Estimated by a model fitted to DFT

Fd-3m Gd2Sn2O7(110) on Cc Cu2GeS3(010) | ML-estimated r²SCAN+rVV10 | work of separation 0.87 J/m²
PtO₂ (100) [Pnnm]/AcCl₃ (101̄0) [P6₃/m] stack | ML-estimated r²SCAN+rVV10 | work of separation 1.17 J/m²
Ag₂GeS₃ (110) [Cmc2₁]/CaSO₄ (100) [Cmcm] stack | ML-estimated r²SCAN+rVV10 | work of separation 0.29 J/m²
CoPt (001) [P4/mmm]/RuSb₂ (110) [Pnnm] stack | ML-estimated r²SCAN+rVV10 (remark: this method failed a lab check: work of separation) | work of separation 2.64 J/m²